# Properties predicted by machine learning for known or invented materials (not simulated directly)

Q: What does ML-r²SCAN give for Ti3TlN [Cmcm]?
A: The shear modulus is 76 GPa.

Task: estimate the ML-r²SCAN result for a (011)-oriented surface of AgAlSe2 (silver aluminum selenide) [Pna21].
Answer: surface energy 0.37 J/m2

Task: estimate the ML-r²SCAN result for amorphous Fe64Co22B5P9 (remark: a learned potential made the glass).
Answer: formation energy -0.02 eV/atom

Q: What does ML-HSE06 give for the (111) surface of Ba3TiAs4 [Pnma] (from the bulk band edges)?
A: The ionization energy is 3.18 eV.

Q: What does ML-r²SCAN give for TiVSi2As2 [P4mm]?
A: The energy of formation is -0.55 eV/atom.

Task: estimate the ML-r2SCAN+U result for Ni2P2O7 [P21/c].
Answer: energy of formation -2.09 eV/atom

Q: What does ML-r2SCAN with HSE06's shift give for non-crystalline Ti0.45B0.44Mg0.11O0.8N0.58 (remark: a learned potential made the glass; this method failed a lab check)?
A: The estimated Tauc gap is 3.27 eV.

Q: What does ML-r²SCAN give for Sc6Sn5Te (scandium tin telluride) [P4/mmm]?
A: The bulk modulus is 72 GPa.

Task: estimate the ML-r2SCAN+U result for a (01-12)-oriented surface of Mg4Mn3Ni8O15 (magnesium manganese nickel oxide) [R32].
Answer: ionization energy 4.29 eV

Q: What does ML-r2SCAN+rVV10 give for C10H8NiSe2O6V2 [P-1]?
A: The energy of formation is -0.60 eV/atom.

Task: estimate the ML model of a learned potential result for non-crystalline 45.5Al2O3–37.9SrO–6.1Sc2O3–10.6GeO2 (mol%).
Answer: density 3.45 g/cm³

Task: estimate the ML-r²SCAN result for MnZn24Cu6Ge (manganese zinc copper germanide) [Cmmm].
Answer: plasma frequency 4.84 eV

Task: estimate the ML-HSE06 result for non-crystalline 78SiO2–22La2O3 (mol%) (remark: a learned potential made the glass).
Answer: estimated gap with tail states 5.80 eV

Q: What does ML-r²SCAN give for amorphous Zn80Ga14Nb6 oxide (remark: a learned potential made the glass)?
A: The static dielectric constant is 13.5.

Task: estimate the ML-HSE06 result for the (010) surface of SrCo(CO3)2 [P21/c] (from the bulk band edges).
Answer: ionization energy 6.90 eV

Task: estimate the ML-r²SCAN result for the In-Cu-Pd-Pt compound In7CuPd5Pt3 [P-43m].
Answer: shear modulus 26.5 GPa

Task: estimate the ML-r²SCAN result for Ta2Ge3Si [P3112].
Answer: estimated band gap 0.00 eV

Q: What does ML-r²SCAN give for a (510)-oriented surface of Ti3Nb6Ge6Se10S12 [C2/m]?
A: The work function is 5.10 eV.

Task: estimate the ML-r²SCAN result for LaH2 on Si(111).
Answer: interface energy -0.01 J/m²

Task: estimate the ML-HSE06 + spin-orbit coupling result for the AlAs0.5625P0.25Sb0.1875/Si0.53125Ge0.46875 interface on a (110) AlAs0.25P0.75 substrate (remark: this method failed a lab check).
Answer: hole barrier from the first layer into the second -0.36 eV

Task: estimate the ML-r2SCAN+rVV10 result for Fm-3m Au(111)/Fm-3m KCl(100), coincidence cell 2 (remark: this method failed a lab check).
Answer: work of separation 0.38 J/m²

Q: What does ML-r2SCAN+rVV10 give for ThNBr in bilayer form (remark: this method failed a lab check)?
A: The work of separation is 0.368 J/m².

Q: What does ML-r²SCAN give for HfPb on amorphous Al2O3 with 7 O/nm² between them (remark: a learned potential made the glass)?
A: The unrelaxed work of separation is 2.69 J/m².

Task: estimate the ML-r²SCAN result for La24InCo6SiN6 [I-42d].
Answer: estimated band gap 0.00 eV

Task: estimate the ML-HSE06 + spin-orbit coupling result for Mg0.25Zn0.75O/Al0.5Ga0.5N on ZnO(0001) (remark: this method failed a lab check).
Answer: electron barrier from the first layer into the second 0.55 eV

Task: estimate the ML-r2SCAN with HSE06 band edges result for GaN(10-10) contacted by TaRu (remark: this method failed a lab check).
Answer: electron barrier 0.70 eV

Q: What does ML-r2SCAN+rVV10 give for P42/mnm RuO2(101)/I-42m Cu2CdGeSe4(001) (remark: this method failed a lab check)?
A: The work of separation is 0.64 J/m².

Q: What does ML-r²SCAN give for an amorphous SiO2/HfO2 stack with an oxide layer whose cations are 75% strontium and 25% phosphorus (remark: a learned potential made the glass; this method failed a lab check; the HfO2 is largely crystalline)?
A: The threshold shift is -0.944 V.

Task: estimate the ML-r²SCAN result for PbPd3O7 (lead palladium oxide) [C2].
Answer: electronic permittivity 10.8

Task: estimate the ML-r2SCAN+U result for SrMn3(P2O7)2 [P42cm].
Answer: bulk modulus 93 GPa

Q: What does an ML model of a dielectric-dependent hybrid + spin-orbit coupling give for β-In0.5Ga1.5O3/β-AlIn0.25Ga0.75O3 on β-AlIn0.25Ga0.75O3(−201) (remark: this method failed a lab check)?
A: The hole barrier from the first layer into the second is 0.40 eV.

Q: What does ML-r2SCAN with HSE06 band edges give for Ga on Cu's site in AgCuAl2O4 [P-6m2] (remark: further charges may be stable)?
A: The transition level above valence band (+1/0) is 1.28 eV.